Estimated by a model fitted to DFT

1. Cu3Au-type HfIr3(110) deposited on orthorhombic BaSiN2(010): surrogate r2SCAN+rVV10 (remark: this method failed a lab check: work of separation) work per unit area to separate the interface into two free surfaces 1.29 J/m2
2. orthorhombic PdSi(101) deposited on face-centered cubic Pd(100): surrogate r2SCAN+rVV10 work per unit area to separate the interface into two free surfaces 3.68 J/m2